ML-r2SCAN+rVV10 with HSE06 band edges predicts that La (001) on an AlPO4 (10−12) (berlinite structure) substrate has an n-SBH of 1.97 eV. ML-DFT-r2SCAN gives a dilute Ge solute in Sn (space group I41/amd) an impurity solution energy relative to its pure element of 0.47 eV. ML-G0W0 with spin-orbit coupling gives K2Sb2O(PO4)2 (space group P21212) a predicted E_gap of 6.30 eV. ML-DFT-r2SCAN gives the Tl2ZnB2O5(210) surface (space group Pna21) (from the bulk band edges) a valence band maximum below the vacuum level of 5.92 eV. ML-r2SCAN+rVV10 predicts that amorphous Si39P11Te24S26 (remark: a learned potential made the glass) has an energy of formation ΔEf of -0.18 eV per atom. ML-DFT-r2SCAN gives Hf3N2 (space group R-3m) a shear modulus G of 141 GPa. ML-r2SCAN+U predicts that AlV2O2(BO3) (space group P42/mmc) has a shear modulus G of 95 GPa. ML-HSE06+SOC predicts that Al0.25In0.75As/Al0.6875In0.3125As grown on GaSb(001) (remark: this method failed a lab check) has a conduction band offset (second layer relative to the first layer) of 0.55 eV.